Estimates from a network trained on simulations (not calculations).

We ran ML-r2SCAN+rVV10 on the ordered Zn0.5Cd0.25Hg0.25Te0.25Se0.25S0.5(10-14) surface in No. 160 and found that its specific surface energy is 0.47 J m-2.
When amorphous Ni81Hf19 oxide is calculated with ML-r2SCAN+rVV10 (remark: a learned potential made the glass), the formation energy is -2.08 eV/atom.
We ran ML-HSE06 on Ca5AsS4 in No. 87 and found that its estimated band-gap energy is 0.10 eV.
When the monoclinic MoO2(010)/α-Ge3N4(10-10) interface is calculated with ML-r2SCAN+rVV10 with HSE06 band edges (remark: this method failed a lab check), the n-type SBH is 2.26 eV.
We ran ML-HSE06 on Tl7As3Se6 in No. 162 and found that its estimated band-gap energy is 0.59 eV.
We ran ML-r2SCAN on Tm3Ti deposited on ZrO2, interfacial oxygen 4.5 nm⁻² (remark: a learned potential made the glass; this method failed a lab check) and found that its effective work function is 3.49 eV.
We ran ML-r2SCAN on Ba6SrMg2 in No. 12 and found that its compression modulus is 10.3 GPa.
We ran ML-r2SCAN and r2SCAN+rVV10 on KAgGe2Sb2Te6 in No. 4 and found that its high-frequency dielectric constant is 15.3.